a-Ti22.1La13.5O64.4 / ML-r2SCAN+rVV10 (remark: a learned potential made the glass) / elastic modulus (E): 101 GPa
amorphous Zr37Co47B16 / ML-r2SCAN (remark: a learned potential made the glass; the modulus is about 15% above a fully relaxed glass's) / elastic modulus (E): 123 GPa
amorphous niobium-nitrogen-hydrogen (44 at.% Nb, 13 at.% N and 43 at.% H, density 2.027 g/cm³) / ML-r2SCAN+rVV10 (remark: a learned potential made the glass) / elastic modulus (E): 157 GPa
a-Si29.1Ba6.2Mg4.1P1.6O31.9N27.1 / ML-r2SCAN+rVV10 (remark: a learned potential made the glass) / elastic modulus (E): 107 GPa
a-Ta23.8Zr5.6O70.6 / ML-r2SCAN+rVV10 (remark: a learned potential made the glass) / elastic modulus (E): 98 GPa
amorphous Zr63Al31Si6 oxide / ML-r2SCAN+rVV10 (remark: a learned potential made the glass) / elastic modulus (E): 139 GPa
amorphous Si61Te39 / ML-r2SCAN+rVV10 (remark: a learned potential made the glass) / elastic modulus (E): 39.4 GPa
a-C:H (65 at.% C and 35 at.% H, density 1.680 g/cm³) / ML-r2SCAN+rVV10 (remark: a learned potential made the glass) / elastic modulus (E): 94 GPa
a-Sn16.7Zn11.1W6.9O65.3 / ML-r2SCAN+rVV10 (remark: a learned potential made the glass) / elastic modulus (E): 96 GPa
amorphous germanium-arsenic-selenium (16 at.% Ge, 39 at.% As and 45 at.% Se) / ML-r2SCAN+rVV10 (remark: a learned potential made the glass) / elastic modulus (E): 19.1 GPa
a-Zr36Sr2.3O36.4N25.3 / ML-r2SCAN+rVV10 (remark: a learned potential made the glass) / elastic modulus (E): 140 GPa
amorphous Fe72Ga28 oxide / ML-r2SCAN+rVV10 (remark: a learned potential made the glass) / elastic modulus (E): 103 GPa